Estimates from a network trained on simulations for known or invented materials (not calculations).

* orthorhombic PrScO₃(101) deposited on cubic ZrCoBi(100), fit 2: ML-r²SCAN+rVV10 interface dipole barrier -1.34 eV
* hexagonal Pd₂Si(101̄0) deposited on rhombohedral Sb₂Te₃(0001): ML-r²SCAN+rVV10 interface dipole barrier 0.29 eV